Surrogate-model predictions for known or invented materials.

ML-r2SCAN+rVV10 with HSE06 band edges predicts that Pm-3m RuAl(110) on P-4m2 InGaSb2(001) [zincblende (100)] (remark: this method failed a lab check) has an n-SBH of 0.08 eV. ML-r2SCAN+rVV10 with HSE06 band edges predicts that P63/mmc NiSb(10-10) on Cmce BaB2Se6(001) (remark: this method failed a lab check) has an n-SBH of 1.31 eV. ML-r2SCAN+rVV10 with HSE06 band edges predicts that a TiN(100) contact on AlAs(100) (remark: this method failed a lab check) has an n-SBH of 1.01 eV. ML-r2SCAN+rVV10 with HSE06 band edges gives a Co₂AlSi₂(01-11) contact on LaOS(110), lattice match 3 (remark: this method failed a lab check) an n-SBH of 1.89 eV. ML-r2SCAN+rVV10 with HSE06 band edges predicts that Fd-3m LiGa(100) on P63/mmc MoS2(0001), fit 2 (remark: this method failed a lab check) has an n-SBH of 0.40 eV. ML-r2SCAN+rVV10 with HSE06 band edges gives a Pd₂Si(11-21) contact on Mg₂Si(111) (remark: this method failed a lab check) an n-SBH of 0.11 eV. ML-r2SCAN+rVV10 with HSE06 band edges gives an Os(10-11) contact on Bi₄Te₃(10-14) (remark: this method failed a lab check) an n-SBH of -0.06 eV. ML-r2SCAN+rVV10 with HSE06 band edges predicts that I41md NbP(001) on I41/amd CaCrO4(101) (remark: this method failed a lab check) has an n-SBH of 0.13 eV. ML-r2SCAN+rVV10 with HSE06 band edges gives I4/mmm WSi2(101) on C2/m In2Si2O7(110) (remark: this method failed a lab check) an n-SBH of 0.46 eV. ML-r2SCAN+rVV10 with HSE06 band edges gives a Ca(111) contact on B₆O(01-12), lattice match 2 (remark: this method failed a lab check) an n-SBH of 1.03 eV. ML-r2SCAN+rVV10 with HSE06 band edges predicts that a Ta₅B₆(010) contact on rhombohedral BaTiO₃(11-20) (remark: this method failed a lab check) has an n-SBH of 0.26 eV. ML-r2SCAN+rVV10 with HSE06 band edges predicts that P6/mmm LaCu2(0001) on I4mm BaSrTi2O6(100) [perovskite (110)] (remark: this method failed a lab check) has an n-SBH of 0.04 eV. ML-r2SCAN+rVV10 with HSE06 band edges predicts that an Ag₂F(01-11) contact on TiS₃(001) (remark: this method failed a lab check) has an n-SBH of 0.12 eV. ML-r2SCAN+rVV10 with HSE06 band edges gives R-3m Y2C(0001) on P63mc BeO(10-10) (remark: this method failed a lab check) an n-SBH of 4.24 eV. ML-r2SCAN+rVV10 with HSE06 band edges gives Fm-3m VN(100) on P63/mmc LiO(0001) (remark: this method failed a lab check) an n-SBH of 3.19 eV. ML-r2SCAN+rVV10 with HSE06 band edges gives an AlB2-type YSi₂(10-11) contact on CuAlS₂(110) (remark: this method failed a lab check) an n-SBH of 1.63 eV.